Neural-network predictions

compound; space group; case; method; remark; result
tetragonal CrMn3Pt12 (100) surface; P4/mmm, no. 123; -; ML-r2SCAN; -; E_surf 2.18 J m⁻²
hexagonal Zn3SnMo8O20; P-6, no. 174; -; ML-r2SCAN+U+rVV10; without LO-TO splitting; highest-frequency Γ mode without LO–TO splitting 801 cm⁻¹
MgAu2O4; I41/a; -; ML-r2SCAN; -; shear modulus G 50 GPa
fcc copper; -; Fe as a dilute alloying solute; ML-r2SCAN; -; ΔH_sol (elemental solute reference) 0.73 eV
anhydrite III (calcium sulphate); P6_222, no. 180; (10-10) slab; ML-r2SCAN; -; E_surf 0.46 J m⁻²
crystalline Mo3Ta deposited on HfO2, with 4.5 O/nm² at the interface; -; -; ML-r2SCAN; "a learned potential made the glass; this method failed a lab check"; Φm,eff 4.13 eV
Au(001) on Sr2TiO4(001) (K2NiF4 structure); -; -; ML-r2SCAN+rVV10 with HSE06 band edges; -; electron Schottky barrier 1.66 eV
C12H12Na2O14K2; P-1; -; ML-HSE06; -; predicted bandgap energy 6.02 eV
monoclinic silicon dioxide; C2/c, no. 15; Ga_Si; ML-DD-RSH-CAM; further charges may be stable; (0/1-) level relative to the valence band maximum 3.78 eV
monoclinic LaMoSbO6 (100) surface; P2_1/c, no. 14; -; ML-r2SCAN+U; -; ionization energy 6.96 eV
Hf2SiN4; Pca21; -; ML-DD-RSH-CAM; -; predicted bandgap energy 2.26 eV
monoclinic Ba6CoRu2O12; C2/m, no. 12; -; ML-r2SCAN+U; -; K0 103 GPa
Na2TiF6; R3; -; ML-HSE06; -; predicted bandgap energy 7.36 eV
orthorhombic dicalcium silicide; Pnma, no. 62; P_Si; ML-DD-RSH-CAM; further charges may be stable; (1+/0) level relative to the valence band maximum 0.66 eV
amorphous Ge89C11 oxide; -; -; ML-r2SCAN+rVV10; a learned potential made the glass; formation energy -1.76 eV per atom
Ir(111)/α-silicon nitride-type Si3N4(0001); -; -; ML-r2SCAN+rVV10; this method failed a lab check; work of separation 2.12 J m⁻²